- Al3PtY2 (Fmmm): ML-DFT (r2SCAN) bulk modulus 88 GPa
- Ag4CdSi2S7 (Cc): ML-r²SCAN+rVV10 bulk modulus 56 GPa
- W12Si2Se11S11 (P3): ML-r²SCAN+D4 bulk modulus 51 GPa
- IrSbXeF12 (Cc): ML-r²SCAN+rVV10 bulk modulus 17 GPa
- Ir2CaSi2 (Pnma): ML-DFT (r2SCAN) bulk modulus 157 GPa
- MgMnAs2 (C2/m): ML-r²SCAN+rVV10 bulk modulus 68 GPa
- Cr4CoTe8 (P-3m1): ML-DFT (r2SCAN) bulk modulus 46 GPa
- Au7Ca4Sr2 (Pbca): ML-DFT (r2SCAN) bulk modulus 49 GPa
- AlRhY2 (P21/m): ML-DFT (r2SCAN) bulk modulus 76 GPa
- Ca2Si2O7 (Pnma): ML-DFT (r2SCAN) bulk modulus 86 GPa
- Ta3V35Cr14B2Mo16 (Amm2): ML-DFT (r2SCAN) bulk modulus 195 GPa
- Al5ZnCu6 (Immm): ML-DFT (r2SCAN) bulk modulus 134 GPa
- Hf2CoLaN4 (Cmcm): ML-DFT (r2SCAN) bulk modulus 208 GPa
- LiScO3·H2O (P1): ML-r²SCAN+rVV10 bulk modulus 64 GPa
- SrB2Se2S2 (C2/m): ML-DFT (r2SCAN) bulk modulus 40 GPa
- MnAcO3 (Pm-3m): ML-r²SCAN+rVV10 bulk modulus 190 GPa
- ScAg6O8 (Pm-3): ML-r²SCAN+U bulk modulus 129 GPa
- zincalstibite (Zn2AlSbO12H12): ML-r²SCAN+rVV10 bulk modulus 60 GPa
- AgYCa2F8 (I4/mmm): ML-DFT (r2SCAN) bulk modulus 88 GPa
- LaAc3O6 (P42/mnm): ML-DFT (r2SCAN) bulk modulus 103 GPa
- Sc4SiTe3 (P63/mmc): ML-r²SCAN+rVV10 bulk modulus 72 GPa
- MgKRbO2 (C2/m): ML-DFT (r2SCAN) bulk modulus 43 GPa
- InSrBa3O5 (I4/mmm): ML-DFT (r2SCAN) bulk modulus 79 GPa
- TaGaF6 (P2/c): ML-r²SCAN+rVV10 bulk modulus 21 GPa